# Predictions of a model fitted to DFT for possibly hypothetical materials

Q: What does ML-r2SCAN give for a Ti3Ni electrode on a-ZrO2, with 7 interfacial O atoms per nm² (remark: a learned potential made the glass; this method failed a lab check)?
A: The effective work function (EWF) is 3.66 eV.

Task: estimate the ML-r2SCAN+rVV10 result for a-Ga–Ge–In–O (24.2 at.% Ga, 8.1 at.% Ge, 6.1 at.% In and 61.6 at.% O) (remark: a learned potential made the glass).
Answer: density 5.34 g cm⁻³

Q: What does ML-r2SCAN+rVV10 give for ML BiOI in contact with IrO2(110)?
A: The ideal work of separation (unrelaxed) is 0.72 J/m^2.

Task: estimate the ML-r2SCAN result for Cs2SiO2(OH)2 (P-1).
Answer: effective hole mass 12.9 m_0

Task: estimate the ML-r2SCAN result for As-doped Mo at 400 K.
Answer: ΔG_seg at grain boundaries -1.30 eV

Task: estimate the ML-r2SCAN+rVV10 result for bismuth selenide (Bi8Se3) (#166).
Answer: modulus of rigidity (G) 19.1 GPa

Task: estimate the ML-r2SCAN result for BaOsIrB2 (Fdd2).
Answer: incompressibility 148 GPa

Q: What does ML-r2SCAN with HSE06 band edges give for a Cl substitutional on S in silver mercury tin sulfide (Ag2HgSnS4) (#82) (remark: further charges may be stable)?
A: The (+1/0) donor level above the valence band is 1.05 eV.